Ti2Rh21B6 (space group Fm-3m, #225) / ML-r2SCAN / bulk modulus (K) 270 GPa
Sc7Si3 (space group Pnma, #62) / ML-r2SCAN / bulk modulus (K) 80 GPa
TaNb8VFe6 (space group I4/m) / ML-r2SCAN / bulk modulus (K) 169 GPa
Zr4Cu3Hg2Pd3Pt (space group Cmcm, #63) / ML-r2SCAN / bulk modulus (K) 146 GPa
Zr2PtSi3 (space group P6/mmm, #191) / ML-r2SCAN / bulk modulus (K) 160 GPa
La10Sn3Sb3 (space group P-62m, #189) / ML-r2SCAN / bulk modulus (K) 50 GPa
Rb14Sb3Te15 (space group P1, #1) / ML-r2SCAN+rVV10 / bulk modulus (K) 12 GPa
GaTa10O18 (space group P2_1/c, #14) / ML-r2SCAN / bulk modulus (K) 170 GPa
CoHf2B6 (space group R3m, #160) / ML-r2SCAN / bulk modulus (K) 247 GPa
Sc8Te3As3SeN (space group R3m, #160) / ML-r2SCAN+rVV10 / bulk modulus (K) 87 GPa
Sc2Mn2In (space group C2/m, #12) / ML-r2SCAN / bulk modulus (K) 69 GPa
Zr5Bi3 (space group P63/mcm) / ML-r2SCAN+rVV10 / bulk modulus (K) 107 GPa
CrIn2Si4Te2S4 (space group P-3) / ML-r2SCAN+rVV10 / bulk modulus (K) 27 GPa
La3Ir (space group Pnma, #62) / ML-r2SCAN / bulk modulus (K) 38 GPa
Cr3SbPd4Se12 (space group P2_1/m, #11) / ML-r2SCAN+rVV10 / bulk modulus (K) 59 GPa
V3Nb4Mo (space group P4/mmm, #123) / ML-r2SCAN / bulk modulus (K) 170 GPa